Estimates for ideal, clean interfaces

We ran ML-r2SCAN+rVV10 on the interface between Ir(001) and MnP-type PdSi(011) (remark: this method has passed no lab check, and failed one on pairs that react) and found that its work of separation is 4.43 J/m². We ran ML-r2SCAN+rVV10 on InSe(0001) (P6₃/mmc) on tetragonal PtS(100) and found that its work of separation is 0.67 J/m². We ran ML-r2SCAN+rVV10 on tetragonal CuAu(001) on cubic YMg(111) and found that its work of separation is 3.58 J/m². We ran ML-r2SCAN+rVV10 on rhombohedral B₆P(10-11) on cubic HfO₂(110) and found that its work of separation is 1.65 J/m². When zircon-type HfSiO₄(101) on orthorhombic BaCO₃(100) is calculated with ML-r2SCAN+rVV10, the work of separation is 0.88 J/m². When the interface between Cr(110) and Mo-ended A15-type Mo₃Si(110) is calculated with ML-r2SCAN+rVV10 (remark: this method has passed no lab check, and failed one on pairs that react), the work of separation is 4.49 J/m². We ran ML-r2SCAN+rVV10 on tetragonal ZrAl₃(001) on trigonal Pr₂O₂Se(01-11) (remark: this method failed a lab check: work of separation) and found that its work of separation is 1.33 J/m². When tetragonal Ti₅Se₄(110) on orthorhombic VB(010) is calculated with ML-r2SCAN+rVV10, the work of separation is 2.44 J/m². When cubic LaRu₂(111) on cubic PbTe(100) is calculated with ML-r2SCAN+rVV10 (remark: this method failed a lab check: work of separation), the work of separation is 1.77 J/m². We ran ML-r2SCAN+rVV10 on TaN(11-20) (P-62m) on cubic NdSe(100) and found that its work of separation is 2.09 J/m². We ran ML-r2SCAN+rVV10 on P63/mmc MoTe2(0001) on F-43m CdSe(110) and found that its work of separation is 0.26 J/m². We ran ML-r2SCAN+rVV10 on tetragonal CuAl₂(211) on C15 HfMo₂(100) and found that its work of separation is 4.3 J/m². When R32 Ni3Se2(01-12) on Fm-3m HfN(100) is calculated with ML-r2SCAN+rVV10, the work of separation is 1.3 J/m². When α-Pa(110) on cubic BaNbO₃(100) is calculated with ML-r2SCAN+rVV10, the work of separation is 2.95 J/m². When trigonal Ge₂Sb₂Te₅(0001) on rhombohedral Sb₂Te₃(0001) is calculated with ML-r2SCAN+rVV10, the work of separation is 0.33 J/m². When orthorhombic W₂C(111) on tetragonal WSi₂(001) is calculated with ML-r2SCAN+rVV10, the work of separation is 4.36 J/m². We ran ML-r2SCAN+rVV10 on cubic LaCd(110) on monoclinic TiO(20-1) and found that its work of separation is 1.77 J/m². When body-centered tetragonal In(110) on tetragonal Fe₂B(001) is calculated with ML-r2SCAN+rVV10, the work of separation is 2.55 J/m². We ran ML-r2SCAN+rVV10 on Fm-3m Cu(111) on Pnnm Zr2Se(010) and found that its work of separation is 2.77 J/m². We ran ML-r2SCAN+rVV10 on fcc Al(111) on C15 NdMg₂(111) and found that its work of separation is 2.05 J/m². We ran ML-r2SCAN+rVV10 on fcc Au(110) on hexagonal LaGa₂(10-11) and found that its work of separation is 2.59 J/m². We ran ML-r2SCAN+rVV10 on δ-ZnCl₂(100) on trigonal CaZn₂As₂(0001) and found that its work of separation is 0.67 J/m². We ran ML-r2SCAN+rVV10 on the interface between Ir(111) and C40-type NbSi₂(11−21) (remark: this method has passed no lab check, and failed one on pairs that react) and found that its work of separation is 5 J/m². When β-Mo₂N(001) on orthorhombic FeSe₂(101) is calculated with ML-r2SCAN+rVV10 (remark: this method failed a lab check: work of separation), the work of separation is 1.98 J/m². We ran ML-r2SCAN+rVV10 on sillenite Bi₁₂SiO₂₀(110) on ferroelectric orthorhombic ZrO₂(110) and found that its work of separation is 1.72 J/m². We ran ML-r2SCAN+rVV10 on P63/mmc Ti(0001) on P4/nmm AcOBr(001) (remark: this method failed a lab check: work of separation) and found that its work of separation is 0.64 J/m². When P6222 NbSi2(0001) on R-3m PtCoO2(0001) is calculated with ML-r2SCAN+rVV10, the work of separation is 6.56 J/m². We ran ML-r2SCAN+rVV10 on tetragonal Rb₂HgO₂(001) on trigonal SrZn₂P₂(10-11) and found that its work of separation is 0.39 J/m². We ran ML-r2SCAN+rVV10 on rhombohedral Bi₃Se₄(0001) on pyrite-type RuTe₂(111) (remark: this method failed a lab check: work of separation) and found that its work of separation is 0.97 J/m². We ran ML-r2SCAN+rVV10 on Pm-3m HfIr3(111) on R-3c GaF3(0001) (remark: this method failed a lab check: work of separation) and found that its work of separation is 2.36 J/m². When P63/mmc Ti2AlC(0001) on R-3m NaTmS2(0001) is calculated with ML-r2SCAN+rVV10 (remark: this method failed a lab check: work of separation), the work of separation is 1.45 J/m². We ran ML-r2SCAN+rVV10 on rock-salt LiH(100) on cubic Tl₂PtCl₆(111) and found that its work of separation is 0.49 J/m².